Machine-learning estimates, not calculations

When the L21 Co2FeAl(111)/hexagonal ZrNi3(0001) interface is calculated with surrogate r²SCAN+rVV10, the work of separation per unit area is 3.88 J/m².